These calculated values have been blurred a little, so none is exact.

Approximate DFT-HSE06 metastable (-/2-) charge transition level below the CBM for a defect pair of a calcium atom occupying a hafnium lattice site and a zirconium atom occupying a hafnium lattice site (Ca_{Hf}–Zr_{Hf}) in monoclinic hafnia (P2_1/c, #14): about 5.17 eV.
Approximate DFT-HSE06 2D migration barrier in the (1 0 0) plane for migration of the S_{O}–V_{O} pair in zirconium dioxide (P2_1/c, #14, monoclinic, 2+ charge state): about 2.15 eV.
For the Si0.5Ge0.5/Si(110) heterojunction with C on an interfacial Ge or Si site (1.19×10¹⁴ per cm²) (remark: the alloy is an ordered stand-in), the segregation energy from bulk Si0.5Ge0.5 at the approximate DFT-HSE06 level of theory is about -0.14 eV.
Note on Si0.5Ge0.5 on Ge(001) with a substitutional Sn impurity (Ge or Si site) at the interface (1.55×10¹⁴ per cm²) (remark: the alloy is an ordered stand-in): energy of segregation from the germanium interior to the interface with approximate DFT-r2SCAN is about 0.01 eV.
For a defect pair of a magnesium atom occupying a silicon lattice site and a vanadium atom occupying a silicon lattice site in 4H-silicon carbide, the (+/0) charge transition level above the VBM at the approximate DFT-HSE06 level of theory is 0.13 eV.
Question: For LaOCl/InSe bilayer (remark: this method failed a lab check: barrier for holes), what is the valence band offset ΔEv (positive if lower in the top layer) in approximate r2SCAN+rVV10 with HSE06 band edges? Answer: 2.18 eV.
For the monovacancy formation energy of migration of the Ni_{Ag}–V_{Ag} pair in silver (Fm-3m, #225, fcc), approximate DFT-r2SCAN yields about 1.2 eV.
Within approximate DFT-r2SCAN, the energy change on moving the impurity from the main interface site to the Ga site in the bulk of In0.25Ga0.75As for Be in place of Ga or In at the interface of In0.25Ga0.75As on GaAs(001) (1.56×10¹⁴ per cm²) comes to 0.0 eV.
For the association energy for (Ca_{Zr}–Ta_{Zr})^- from Ca_{Zr}^2- + Ta_{Zr}^+ (positive means attraction) of a defect pair of a calcium atom occupying a zirconium lattice site and a tantalum atom occupying a zirconium lattice site (Ca_{Zr}–Ta_{Zr}) in monoclinic zirconium dioxide (P2_1/c, #14), approximate PBE0 yields about 0.23 eV.
The approximate HSE06 with spin–orbit coupling result for the valence band offset ΔEv (positive if lower in the second layer) of GeSn (Sn fraction 0.09375)/ZnSTe (Te fraction 0.4375), strained to Ge (110) is about 1.4 eV.
Property: metastable (+/0) charge transition level above the VBM; system: Ti on Al's site next to interstitial H in wurtzite AlN (P63mc); approximate DFT-r2SCAN value: 1.19 eV.
The association energy for (Mg_{Hf}–V_{O})^2+ from Mg_{Hf}^0 + V_{O}^2+ (positive means attraction) that approximate DFT-HSE06 assigns to a defect pair of a magnesium atom occupying a hafnium lattice site and a vacancy on the oxygen sublattice (Mg_{Hf}–V_{O}) in ferroelectric orthorhombic hafnia (remark: the host may rearrange around Mg_Hf–v_O(+2); the host may rearrange around Mg_Hf(0)) is about 1.60 eV.
